Estimates, from a fitted model

Columns: ML-estimated volume per atom [Å^3]; ML-estimated formation enthalpy [eV/atom]
BiHUO₅ 14.26 -2.2
Na1.5Cs0.5UNb6Cl15O3 22.2 -1.9
UBaAsO₆F 15.45 -2.9
rhombohedral Pu₂BSe (R3̄m, rhombohedral) 20.3 -1.1
UK₄Br₅ 35.4 -1.8
Ac6Tb10Ag2S25 23.4 -2.2
PuHfNb 21.9 -0.09
NpBiO4 14.35 -2.5